A fitted model's guesses for real and hypothetical materials.

ML-r²SCAN+rVV10 with HSE06 band edges run on Pm-3n Nb3Ge(110)/Fddd RuAl2(101) (remark: this method failed a lab check) finished: electron barrier height = 0.71 eV
ML-evGW0 run on BeCdOSe in I41/a, tetragonal finished: predicted energy band gap = 2.87 eV
ML-r²SCAN+rVV10 run on Zr0.81Hf0.11La0.08O1.96 glass (remark: a learned potential made the glass) finished: E = 135 GPa
ML-r²SCAN+rVV10 run on BaS4SiSn in P21/m, monoclinic, at 300 kelvin finished: monoisotopic lattice thermal conductivity = 0.91 W/m-K
ML-r²SCAN+rVV10 run on La(111) on B-ended ScB2(0001) (aluminium diboride structure) (remark: this method failed a lab check) finished: W_sep = 4.67 J/m2
ML-r²SCAN+rVV10 run on cubic lithium iodide, (100) surface plane finished: ionisation energy = 6.35 eV
ML-HSE06 run on BaWO4 (barium tungsten oxide) in I41/a, tetragonal, native O interstitial (remark: further charges may be stable) finished: acceptor ionization energy (0/-) = 3.28 eV
ML-r²SCAN+U run on BiF6Nb in R-3, rhombohedral, (10-14) surface plane, from the bulk band edges finished: ionisation energy = 4.87 eV